# Machine-learning estimates (not first-principles results)

Y4CuPSe2 (P2/m) by ML-r2SCAN meta-GGA → G 43 GPa
Sr2CuF8 (C2/m) by ML-HSE06 hybrid DFT → estimated E_gap 1.8 eV
Tb2GaSe (Cmcm) by ML-HSE06 hybrid DFT (remark: 4f levels left out) → estimated E_gap 0.0 eV
Cd(0001) on SrF2(110) (fluorite structure) by ML-r2SCAN+rVV10 with HSE06 band edges → ΦBn 3.7 eV
amorphous Ga36Sb21Se10S33 (at.%) by an ML model of a learned potential → density (d) 4.4 g/cm^3
In0.0625Al0.4375Ga0.5N/AlxGa1−xN (x = 0.75) interface on a (0001) GaN substrate by ML-HSE06 with spin–orbit coupling (remark: this method failed a lab check) → VBO (In0.0625Al0.4375Ga0.5N − Al0.75Ga0.25N) 0.2 eV
Ni2Ga2O5 (P2221), O migration by the vacancy mechanism, charge: -2, path: the easiest by ML-r2SCAN+U on a learned potential's paths → migration barrier Em 1.3 eV
amorphous (TiO2)0.4(MgO)0.31(SiO2)0.29 by ML-HSE06 hybrid DFT (remark: a learned potential made the glass) → estimated band gap including tail states 4.3 eV